Estimates, from a fitted model

Each compound, then its ML-estimated fundamental band gap [eV]
GaAs0.99Bi0.01 1.29
K2PdSe2 1.45
Ca2BaO2F2 6.59
K2Ba3(V2O7)2 3.12
Zn0.15Hg0.85Te 0.14
Cs4Mo5As0.1P1.9O22 3.06
DyNaCdSe3 2.42
KMnI3 3.45